Approximate values from a learned model for known or invented materials (not first-principles results)

We ran ML-r²SCAN+rVV10 on tetragonal Ga2AsP(001) [zincblende (100)] covered by tetragonal CoSn2(100) (remark: this method failed a lab check) and found that its work of separation is 1.08 J m⁻².

When rhombohedral YOF(0001) covered by orthorhombic AlGaN2(100) [wurtzite (11-20)] is calculated with ML-r²SCAN+rVV10 (remark: this method failed a lab check), the work of separation is 1.06 J m⁻².

When Pbcn W2C(010) on P4/mmm Ca3BN3(110) is calculated with ML-r²SCAN+rVV10 (remark: this method failed a lab check), the work of separation is 2.44 J m⁻².

When orthorhombic SrBi2Ta2O9(100) covered by cubic Ag(111) is calculated with ML-r²SCAN+rVV10 (remark: this method failed a lab check), the work of separation is 0.93 J m⁻².